La₂TlTe₅ (lanthanum thallium telluride) (space group #65) by ML-r²SCAN+rVV10 -> Im ε_inter at ħω = 2 eV 6.68
Mg₃CaTe₄ (magnesium calcium telluride) (space group #215) by ML-r²SCAN+rVV10 -> F_vib including zero-point energy at 600 K -196 meV/atom
Al₂B (aluminum boride) (space group #140) by ML-r²SCAN -> first-moment Debye temperature 673 K
Ga₄MnB₂O₁₀ (space group #14) by ML-r²SCAN+U shifted to the HSE06 gap -> RI at 589 nm 1.83
WSb₂O (space group #12) by ML-r²SCAN -> Im ε_inter at ħω = 1.25 eV 14.1
RbYB₄H₁₆ (space group #63) by ML-HSE06 -> optical index n 1.526
La-Ca-Mg compound La₂CaMg₃ (space group #123) by ML-r²SCAN -> reflectance at the dip 54.0 %
Pr-Ga-Rh compound Pr₄GaRh₃ (space group #25) by ML-r²SCAN -> −ε1/ε2 at 633 nm 0.07
NbTcSi (niobium technetium silicide) (space group #189) by ML-r²SCAN (remark: probably metallic, and in good metals electrons carry most of the heat) -> minimum lattice thermal conductivity κ_min 1.34 W/m·K
Ca-Ir compound Ca₂Ir (space group #140) by ML-r²SCAN -> −ε1/ε2 at 633 nm 0.09
Mn₇UY₂Cl₁₄O₄₈ (space group #31) by ML-r²SCAN+U+rVV10 -> energy of the lowest non-ferromagnetic order relative to the ferromagnetic state -2 meV per magnetic atom
C₁₄H₁₆Cl₂N₂O₆ (space group #1) by ML-HSE06 -> predicted minimum direct band gap 4.16 eV